Machine-learning estimates, not calculations

With ML-r2SCAN+rVV10, we obtain for In$_{2}$Si$_{2}$O$_{7}$(110) with a Li(100) overlayer (remark: this method failed a lab check: work of separation) a work of separation of 2.4 J/m².

With ML-r2SCAN+rVV10, we obtain for Cmcm Pd3Te2(110) on P63mc CdS(10-10) (remark: this method failed a lab check: work of separation) a work of separation of 0.8 J/m².

Calculations on MgB$_{4}$(100) with a TaMoN(001) overlayer with ML-r2SCAN+rVV10 (remark: this method failed a lab check: work of separation) yield a work of separation of 1.2 J/m².

Calculations on GaF$_{3}$(01$\bar{1}$2) with a cubic C(100) overlayer with ML-r2SCAN+rVV10 yield a work of separation of 0.6 J/m².

With ML-r2SCAN+rVV10, we obtain for RbAgO(101) with a Ti$_{2}$AlN(0001) overlayer (remark: this method failed a lab check: work of separation) a work of separation of 2.9 J/m².

Calculations on Ta$_{6}$S(100) with an YCu$_{5}$(10$\bar{1}$0) overlayer with ML-r2SCAN+rVV10 yield a work of separation of 3 J/m².

Calculations on Hf$_{2}$Si(101) with a Ni(111) overlayer with ML-r2SCAN+rVV10 yield a work of separation of 4 J/m².

Calculations on LiZnN(110) with a Cu$_{3}$Al(100) overlayer with ML-r2SCAN+rVV10 (remark: this method failed a lab check: work of separation) yield a work of separation of 1.9 J/m².

Calculations on TaN(10$\bar{1}$1) [P$\bar{6}$2m] with a TiIr$_{3}$(100) overlayer with ML-r2SCAN+rVV10 yield a work of separation of 4.4 J/m².

With ML-r2SCAN+rVV10, we obtain for V$_{3}$Sb(100) with a MoGe$_{2}$(101) overlayer a work of separation of 3.6 J/m².

With ML-r2SCAN+rVV10, we obtain for P4/mmm PdHg(110) on P-3m1 CaMg2As2(0001) (remark: this method failed a lab check: work of separation) a work of separation of 1.2 J/m².

Calculations on the AgMg(110)/TaN(110) (rock salt type) interface with ML-r2SCAN+rVV10 (remark: this method has passed no lab check, and failed one on pairs that react) yield a work of separation of 2.8 J/m².

Calculations on R-3m Th3N4(0001) on R-3m GeSb2Te4(0001) with ML-r2SCAN+rVV10 yield a work of separation of 0.3 J/m².

With ML-r2SCAN+rVV10, we obtain for Im-3m Ta(110) on P-6m2 NbN(10-11) a work of separation of 4.6 J/m².

Calculations on CdCN$_{2}$(01$\bar{1}$2) with a NiSb(0001) overlayer with ML-r2SCAN+rVV10 (remark: this method failed a lab check: work of separation) yield a work of separation of 1.6 J/m².

Calculations on P4132 Ta3Al2C(100) on R-3m LiPb(10-11) with ML-r2SCAN+rVV10 yield a work of separation of 2.1 J/m².

With ML-r2SCAN+rVV10, we obtain for P21/m Pt6Si5(001) on P63/mmc Tc(0001) a work of separation of 4.4 J/m².

With ML-r2SCAN+rVV10, we obtain for Hf$_{2}$S(10$\bar{1}$0) with a Nb$_{3}$Si$_{2}$(100) overlayer a work of separation of 2.9 J/m².

With ML-r2SCAN+rVV10, we obtain for TaRuSb(100) with a ScAs(100) overlayer (remark: this method failed a lab check: work of separation) a work of separation of 1.7 J/m².

Calculations on Pm-3m AuZn(100) on R-3m Bi(0001) with ML-r2SCAN+rVV10 yield a work of separation of 1 J/m².

With ML-r2SCAN+rVV10, we obtain for hexagonal BN(0001) with a BaO$_{2}$(110) overlayer a work of separation of 0.4 J/m².

With ML-r2SCAN+rVV10, we obtain for Ba$_{2}$CaWO$_{6}$(110) with an YB$_{2}$(11$\bar{2}$0) overlayer (remark: this method failed a lab check: work of separation) a work of separation of 1.7 J/m².

Calculations on Cmcm CrB(010) on Pnnm RuSb2(110) with ML-r2SCAN+rVV10 (remark: this method failed a lab check: work of separation) yield a work of separation of 2.7 J/m².

With ML-r2SCAN+rVV10, we obtain for Fm-3m Ag(111) on P63/mmc Sr(10-11) a work of separation of 1.6 J/m².